# Properties predicted by machine learning

ML-r2SCAN gives glassy Zr<sub>40</sub>Pd<sub>25</sub>Ca<sub>23</sub>Ti<sub>12</sub> (remark: a learned potential made the glass) a mass density of 5.53 g/cm^3.

ML-r2SCAN predicts that glassy Al<sub>65</sub>Si<sub>35</sub> (remark: a learned potential made the glass) has a mass density of 3.38 g/cm^3.

ML-r2SCAN+rVV10 gives amorphous Ge33As29Se38 (remark: a learned potential made the glass) a mass density of 4.67 g/cm^3.

ML-r2SCAN+rVV10 predicts that Sb<sub>51</sub>Se<sub>29</sub>Te<sub>20</sub> glass (remark: a learned potential made the glass) has a mass density of 5.68 g/cm^3.

ML-r2SCAN+rVV10 gives SiO<sub>2</sub>-HfO<sub>2</sub>-Al<sub>2</sub>O<sub>3</sub> glass (25.8 mol% HfO<sub>2</sub> and 12.4 mol% Al<sub>2</sub>O<sub>3</sub>, balance SiO<sub>2</sub>) (remark: a learned potential made the glass) a mass density of 3.94 g/cm^3.

ML-r2SCAN+rVV10 predicts that Ta<sub>2</sub>O<sub>5</sub>-HfO<sub>2</sub>-ZrO<sub>2</sub> glass (31.6 mol% Ta<sub>2</sub>O<sub>5</sub> and 30.3 mol% ZrO<sub>2</sub>, balance HfO<sub>2</sub>) (remark: a learned potential made the glass) has a mass density of 7.76 g/cm^3.

ML-r2SCAN+rVV10 predicts that amorphous C96Pd4 oxide (remark: a learned potential made the glass) has a mass density of 3.00 g/cm^3.

ML-r2SCAN+rVV10 predicts that amorphous Ir66Ge34 oxide (remark: a learned potential made the glass) has a mass density of 6.88 g/cm^3.

ML-r2SCAN+rVV10 gives P<sub>85</sub>Ga<sub>15</sub> glass (remark: a learned potential made the glass) a mass density of 3.15 g/cm^3.

ML-r2SCAN+rVV10 gives amorphous Si61Pd21Ge11Li7 oxide (remark: a learned potential made the glass) a mass density of 3.07 g/cm^3.

ML-r2SCAN+rVV10 predicts that Y<sub>0.64</sub>Al<sub>0.36</sub>ON<sub>0.33</sub> glass (remark: a learned potential made the glass) has a mass density of 4.51 g/cm^3.

ML-r2SCAN+rVV10 predicts that Ta<sub>2</sub>O<sub>5</sub>-La<sub>2</sub>O<sub>3</sub> glass (28 mol% La<sub>2</sub>O<sub>3</sub>, balance Ta<sub>2</sub>O<sub>5</sub>) (remark: a learned potential made the glass) has a mass density of 7.41 g/cm^3.

ML-r2SCAN predicts that glassy Fe<sub>75</sub>B<sub>16</sub>Co<sub>9</sub> (remark: a learned potential made the glass) has a mass density of 7.52 g/cm^3.

ML-r2SCAN+rVV10 predicts that Ge<sub>52</sub>Te<sub>42</sub>Se<sub>6</sub> glass (remark: a learned potential made the glass) has a mass density of 5.44 g/cm^3.

ML-r2SCAN+rVV10 gives Y<sub>2</sub>O<sub>3</sub>-ZrO<sub>2</sub>-WO<sub>3</sub>-HfO<sub>2</sub> glass (21.7 mol% WO<sub>3</sub>, 20.5 mol% Y<sub>2</sub>O<sub>3</sub> and 19.3 mol% HfO<sub>2</sub>, balance ZrO<sub>2</sub>) (remark: a learned potential made the glass) a mass density of 6.32 g/cm^3.

ML-r2SCAN+rVV10 gives B<sub>0.73</sub>Y<sub>0.27</sub>O<sub>0.88</sub>N<sub>0.41</sub> glass (remark: a learned potential made the glass) a mass density of 3.26 g/cm^3.

ML-r2SCAN gives glassy Ni<sub>56</sub>Zr<sub>26</sub>Si<sub>18</sub> (remark: a learned potential made the glass) a mass density of 7.44 g/cm^3.

ML-r2SCAN+rVV10 predicts that Y<sub>2</sub>O<sub>3</sub>-HfO<sub>2</sub>-Bi<sub>2</sub>O<sub>3</sub> glass (35.1 mol% Y<sub>2</sub>O<sub>3</sub> and 14.2 mol% Bi<sub>2</sub>O<sub>3</sub>, balance HfO<sub>2</sub>) (remark: a learned potential made the glass) has a mass density of 7.41 g/cm^3.

ML-r2SCAN+rVV10 predicts that amorphous Ti70Sc30 oxide (remark: a learned potential made the glass) has a mass density of 3.92 g/cm^3.

ML-r2SCAN+rVV10 predicts that Al<sub>2</sub>O<sub>3</sub>-ZrO<sub>2</sub>-SiO<sub>2</sub> glass (29.9 mol% Al<sub>2</sub>O<sub>3</sub> and 16.9 mol% SiO<sub>2</sub>, balance ZrO<sub>2</sub>) (remark: a learned potential made the glass) has a mass density of 4.12 g/cm^3.

ML-r2SCAN+rVV10 gives Al<sub>2</sub>O<sub>3</sub>/ZrO<sub>2</sub>-doped SiO<sub>2</sub> glass (8.7 mol% Al<sub>2</sub>O<sub>3</sub> and 5.4 mol% ZrO<sub>2</sub>) (remark: a learned potential made the glass) a mass density of 2.41 g/cm^3.

ML-r2SCAN+rVV10 gives amorphous Sn80Zn10Al7Ga3 oxide (remark: a learned potential made the glass) a mass density of 6.33 g/cm^3.

ML-r2SCAN+rVV10 predicts that Si<sub>0.85</sub>Sc<sub>0.1</sub>Zr<sub>0.05</sub>O<sub>1.44</sub>N<sub>0.34</sub> glass (remark: a learned potential made the glass) has a mass density of 2.69 g/cm^3.

ML-r2SCAN+rVV10 predicts that BaO-SnO<sub>2</sub>-Al<sub>2</sub>O<sub>3</sub>-Ga<sub>2</sub>O<sub>3</sub> glass (37.9 mol% SnO<sub>2</sub>, 11.8 mol% Al<sub>2</sub>O<sub>3</sub> and 6.5 mol% Ga<sub>2</sub>O<sub>3</sub>, balance BaO) (remark: a learned potential made the glass) has a mass density of 5.25 g/cm^3.

ML-r2SCAN+rVV10 gives Hf<sub>0.58</sub>Ti<sub>0.42</sub>O<sub>2</sub> glass (remark: a learned potential made the glass) a mass density of 7.30 g/cm^3.

ML-r2SCAN+rVV10 predicts that Nb<sub>2</sub>O<sub>5</sub>-ZrO<sub>2</sub> glass (46.2 mol% ZrO<sub>2</sub>, balance Nb<sub>2</sub>O<sub>5</sub>) (remark: a learned potential made the glass) has a mass density of 4.64 g/cm^3.

ML-r2SCAN+rVV10 gives HfO<sub>2</sub>-La<sub>2</sub>O<sub>3</sub>-GeO<sub>2</sub> glass (19.8 mol% La<sub>2</sub>O<sub>3</sub> and 10.8 mol% GeO<sub>2</sub>, balance HfO<sub>2</sub>) (remark: a learned potential made the glass) a mass density of 7.84 g/cm^3.

ML-r2SCAN+rVV10 predicts that Se<sub>68</sub>Al<sub>32</sub> glass (remark: a learned potential made the glass) has a mass density of 3.90 g/cm^3.

ML-r2SCAN+rVV10 gives Se<sub>60</sub>As<sub>32</sub>Ge<sub>8</sub> glass (remark: a learned potential made the glass) a mass density of 4.33 g/cm^3.

ML-r2SCAN+rVV10 predicts that amorphous As51W29Pb20 oxide (remark: a learned potential made the glass) has a mass density of 5.67 g/cm^3.

ML-r2SCAN+rVV10 predicts that Al<sub>0.6</sub>Hf<sub>0.4</sub>O<sub>1.05</sub>N<sub>0.43</sub> glass (remark: a learned potential made the glass) has a mass density of 6.32 g/cm^3.

ML-r2SCAN gives glassy Ni<sub>71</sub>B<sub>25</sub>La<sub>4</sub> (remark: a learned potential made the glass) a mass density of 8.12 g/cm^3.